Surrogate-model predictions

* Hf3Te2(001) (I4/mmm)/SrTl(100) (Pm-3m) interface: ML-r2SCAN+rVV10 work of separation 1.03 J/m²
* Pm-3n Mo3Si(111) on P-3m1 Pr2O2S(0001): ML-r2SCAN+rVV10 (remark: this method failed a lab check: work of separation) work of separation 2.26 J/m²
* KSmS2(10-14) (R-3m)/Ga2O3(100) (C2/m) interface: ML-r2SCAN+rVV10 work of separation 0.52 J/m²
* SrMg(111) (Pm-3m)/HfB12(111) (Fm-3m) interface: ML-r2SCAN+rVV10 work of separation 3.02 J/m²